A fitted model's guesses for real and hypothetical materials

compound, space group, method, predicted band gap [eV]
orthorhombic ZrAgCsTe₃, "Cmcm, #63", ML-DFT-HSE06, 0.37
rhombohedral HgK₃Rb₃Br₈, "R-3m, #166", ML-DFT-HSE06, 3.54
tetragonal Sn₈Be₁₆RuGe₇As₃₂, "P-4, #81", ML-GW (G₀W₀@r2SCAN), 0.96
monoclinic Mn₂Zn₄Ba₂As₂Te₅, "P2₁/c, #14", ML-DFT-HSE06, 1.54
rhombohedral CuK₃Cs₂Sb₂, "R-3m, #166", ML-DFT-HSE06, 1.75
tetragonal Ag₇NaS₄, "P4/n, #85", ML-DFT-HSE06, 1.48
monoclinic BiCdAgTe₃, "Cm, #8", ML-QSGW, 1.07
trigonal Sn₃TeS₂, "P-3m1, #164", ML-DFT-HSE06, 0.00